K<sub>3</sub>Mn<sub>5</sub>Ag<sub>2</sub>I<sub>6</sub>Br<sub>9</sub> in P2<sub>1</sub>, (10-1) surface plane by ML-r²SCAN+rVV10 => ionization potential 5.89 eV
BeCu<sub>3</sub>O<sub>4</sub> (beryllium copper oxide) in R3m, (11-20) surface plane by ML-r²SCAN => ionization potential 5.43 eV
SrCa2HfO8 in P-1, (001) surface by ML-r²SCAN => ionization potential 4.97 eV
BeZn<sub>2</sub>S<sub>3</sub> (beryllium zinc sulfide) in Cc, (010) surface plane by ML-r²SCAN+rVV10 => ionization potential 6.48 eV
CsF (cesium fluoride) in Pm-3m, (110) surface plane by ML-r²SCAN => ionization potential 5.59 eV
Be<sub>3</sub>MgPo<sub>4</sub> in P3m1, (11-20) surface plane by ML-r²SCAN+rVV10 => ionization potential 5.05 eV
YAuO<sub>2</sub> (yttrium gold oxide) in P6<sub>3</sub>/mmc, (0001) surface plane by ML-r²SCAN => ionization potential 5.05 eV
SrLa<sub>2</sub>WO<sub>7</sub> (strontium lanthanum tungsten oxide) in P2<sub>1</sub>/c, (101) surface plane by ML-r²SCAN => ionization potential 5.58 eV
HgO (mercury oxide) in P6<sub>3</sub>/mmc, (10-12) surface plane by ML-r²SCAN => ionization potential 5.85 eV
ordered AlAs<sub>0.25</sub>P<sub>0.75</sub> in Pmn2<sub>1</sub>, (111) surface plane by ML-r²SCAN => ionization potential 5.77 eV
NaYTa2O7 in P4122, (110) surface by ML-r²SCAN => ionization potential 6.16 eV
ordered Ba<sub>0.125</sub>Ca<sub>0.875</sub>NbO<sub>4</sub> in P1, (110) surface plane by ML-r²SCAN => ionization potential 5.88 eV
Si<sub>30</sub>BC<sub>28</sub>N in P3, (2-1-11) surface plane by ML-r²SCAN => ionization potential 5.18 eV
NaZnAs (sodium zinc arsenide) in P6<sub>3</sub>/mmc, (0001) surface plane by ML-r²SCAN => ionization potential 2.15 eV
BaBeF<sub>4</sub> (barium beryllium fluoride) in I4<sub>1</sub>/amd, (100) surface plane by ML-r²SCAN => ionization potential 8.72 eV
C19H12BrN in P-1, (032) surface by ML-r²SCAN+rVV10 => ionization potential 5.32 eV
Rb<sub>2</sub>PbTe<sub>2</sub> (rubidium lead telluride) in Ibam, (123) surface plane by ML-r²SCAN+rVV10 => ionization potential 3.87 eV
SrTe2 in P21/c, (100) surface by ML-r²SCAN => ionization potential 4.70 eV
NaAcSe2 in R-3m, (0001) surface by ML-r²SCAN+rVV10 => ionization potential 4.26 eV
ScFeF6 in Pm-3m, (110) surface by ML-r²SCAN => ionization potential 9.53 eV
NaGaGeSe<sub>4</sub> in Pc, (010) surface plane by ML-r²SCAN => ionization potential 5.83 eV
Ra<sub>3</sub>(PSe<sub>4</sub>)(PO<sub>4</sub>) in P-1, (001) surface plane by ML-r²SCAN+rVV10 => ionization potential 5.02 eV
Mn2NpSeS2 in Ibam, (011) surface by ML-r²SCAN => ionization potential 5.04 eV
Nd<sub>8</sub>Cr<sub>7</sub>RhO<sub>24</sub> (neodymium chromium rhodium oxide) in P-1, (02-3) surface plane by ML-r²SCAN+U (remark: 4f levels left out) => ionization potential 5.01 eV
YGaN2 in Pna21, (100) surface by ML-r²SCAN => ionization potential 3.58 eV
ThSi<sub>2</sub>N<sub>4</sub> in Pnma, (100) surface plane by ML-r²SCAN => ionization potential 4.24 eV
MgTaO<sub>3</sub> (magnesium tantalum oxide) in P-3m1, (01-13) surface plane by ML-r²SCAN => ionization potential 3.52 eV
LiCr(TeO3)2 in P21, (012) surface by ML-r²SCAN+U => ionization potential 5.53 eV
Ag<sub>2</sub>HgGe<sub>2</sub>S<sub>5</sub> in C222<sub>1</sub>, (011) surface plane by ML-r²SCAN => ionization potential 5.80 eV
NaReSiO<sub>6</sub> in P2<sub>1</sub>, (010) surface plane by ML-r²SCAN => ionization potential 7.41 eV
CeCrBO<sub>5</sub> in C2/c, (100) surface plane by ML-r²SCAN => ionization potential 5.47 eV
Rb<sub>2</sub>Ca<sub>3</sub>GaTa<sub>3</sub>O<sub>13</sub> in Cmcm, (023) surface plane by ML-r²SCAN+rVV10 => ionization potential 4.98 eV